| Formula | Space group | Case | Method | Remark | Result |
|---|---|---|---|---|---|
| triclinic WTaCuO7 | P1, triclinic | copper–tantalum anti-site defect pair, charge: 0 | ML-r2SCAN | - | E_f (close antisite pair) 0.9 eV |
| RuSi | P213 | Al on Si's site | ML-DD-RSH-CAM | further charges may be stable | (0/−) level relative to the valence band maximum 0.0 eV |
| monoclinic Ba2SiSe4 | P21/m, monoclinic | Zr incorporated on the Si sublattice | ML-r2SCAN+rVV10 with HSE06 band edges | further charges may be stable | (0/−) level relative to the valence band maximum 2.8 eV |
| Pb(111) on Sn-terminated CaSnO3(010) | - | - | ML-r2SCAN+rVV10 with HSE06 band edges | - | Schottky barrier to the conduction band 1.2 eV |
| cubic IrRhHfY | F-43m, cubic | (111) slab | ML-r2SCAN | - | surface energy per unit area 1.5 J/m^2 |
| monoclinic CuBi3Ge6 | C2, monoclinic | - | ML-r2SCAN, quasi-harmonic to first order | - | mean linear thermal expansion coefficient at 300 K from r2SCAN 11 10⁻⁶/K |
| hexagonal Cu3Ni2Y | P6/mmm, hexagonal | (20-21) slab | ML-r2SCAN | - | vacuum work function 3.9 eV |
| interface of β-Al0.5In0.25Ga1.25O3 with β-AlGaO3, coherently strained to (010)-oriented β-AlIn0.5Ga0.5O3 | - | - | an ML model of a dielectric-dependent hybrid with spin–orbit coupling | this method failed a lab check | valence band offset E_v(β-Al0.5In0.25Ga1.25O3) − E_v(β-AlGaO3) 0.1 eV |